Estimated by a model fitted to DFT

surrogate HSE06 gives a complex of oxygen substituting for silicon and zinc substituting for silicon in silicon a E_B (neutral) of 3.04 eV.
estimated HSE06 predicts that chlorine in place of one oxygen atom paired with substitutional scandium on the magnesium sublattice in rock-salt MgO has a neutral complex dissociation energy of 0.7 eV.
ML-HSE06 predicts that Sc on Ga's site next to Zr on Ga's site in β-Ga2O3 [C2/m] has a E_B (neutral) of 0.08 eV.
estimated HSE06 gives the Si-on-Sn substitution as a nearest neighbour of N substituting for O in rutile SnO2 a binding energy when E_F lies at mid-gap of 0.12 eV.
estimated HSE06 gives bromine at an oxygen site next to substitutional calcium on the aluminum sublattice in theta-Al2O3 [C2/m] a binding energy evaluated at mid-gap of 0.91 eV.
ML-HSE06 gives the O_As substitutional defect with the Al_Ga substitutional defect as its nearest neighbour in cubic GaAs a binding energy at E_F = mid-gap of 0.4 eV.
ML-estimated HSE06 predicts that C on In's site next to N on O's site in bixbyite In2O3 has a neutral complex dissociation energy of 2.2 eV.
surrogate HSE06 predicts that a nearest-neighbor pair of a N interstitial and Na on the Hf site in m-HfO2 has a stabilization energy of the pair in Na_Hf(-3) + N_i(-3) → Na_Hf–N_i(-6) of -1.28 eV.